# Properties predicted by machine learning for known or invented materials

ML-r2SCAN+rVV10 shifted to the HSE06 gap run on S2Sr3Te in #71 finished: predicted onset–gap separation (E_onset − E_gap) = 0.59 eV
ML-r2SCAN+U shifted to the HSE06 gap run on KLi6PaS6 in R-3m finished: predicted onset–gap separation (E_onset − E_gap) = 0.35 eV